Machine-learning estimates, not calculations

We ran ML-estimated HSE06 on Cu at a site normally held by Ga paired with Na occupying one Ga site at nearest-neighbour distance in wurtzite GaN (space group P63mc) (remark: shallow levels aren't counted) and found that its thermodynamic -1/-2 level above the valence band is 1.24 eV.